Properties predicted by machine learning for materials that may not exist

ML-PBEsol run on NaBaMnH6 (F-43m) finished: B_0 = 33.0 GPa
ML-r2SCAN run on amorphous Hf48Y31Al21 oxynitride with 40% N (remark: a learned potential made the glass) finished: static dielectric constant ε_0 = 19.7
ML-r2SCAN+rVV10 run on I4/m Zr5Te4(100) on P-3m1 Ge2As2Te5(0001) (remark: this method failed a lab check) finished: interface separation energy = 0.39 J/m^2
ML-r2SCAN+rVV10 run on Li2CdI4 (I-4), (100) surface finished: surface formation energy = 0.25 J/m^2